Machine-learning estimates for possibly hypothetical materials (not calculations)

According to ML-r2SCAN shifted to the HSE06 gap, trigonal NaYMo2O8 (P-3m1) has a refractive index nc at 589 nm of 1.87.

At the ML-DFT (r2SCAN) level, trigonal CaLa22Zn3Fe2As2P6 (P3m1) shows a colour parameter L* of 73.6.

According to ML-DFT (r2SCAN), orthorhombic Mg34Zn5Ag26 (Immm) has a R(650 nm) of 80.7 %.

At the ML-hybrid DFT (HSE06) level, K4LiBi2S6 (C2) shows a cell volume per atom of 28.9 Å3/atom.

According to ML-r2SCAN shifted to the HSE06 gap, tetragonal Cs4RuO4 (I4/m) has a coefficient of direct absorption for 589 nm light of 0.0 per μm.

According to ML-DFT (r2SCAN), trigonal Ga13Sb4Se13S8 (P3) has an electron density-of-states effective mass of 1.58 m₀.

At the ML-r2SCAN shifted to the HSE06 gap level, orthorhombic Pa2Ag2SnPb3S10 (Cmm2) shows an ideal solar cell efficiency for a 0.5 μm thick absorber with direct absorption only of 15.3 %.

At the ML-DFT (r2SCAN) level, rhombohedral ScMgCo4In2 (R-3m) (remark: probably metallic, and in good metals electrons carry most of the heat) shows a theoretical minimum κL of 1.02 W/m-K.

At the ML-DFT (r2SCAN) level, orthorhombic Tm2NiSi3 (Fmmm) shows a R(450 nm) of 44.0 %.

At the ML-r2SCAN+rVV10 shifted to the HSE06 gap level, ZnC4N2S4O8F12 (P21/c) shows an energy at which direct absorption first reaches 1 per micrometre of 8.09 eV.

According to ML-DFT (r2SCAN), rhombohedral Sr2Pt6CaP (R-3m) has a universal anisotropy factor AU of 0.80.

At the ML-r2SCAN+rVV10 level, the Ru(0001)–RuSi(110) interface shows an interface distance d_int of 2.08 Å.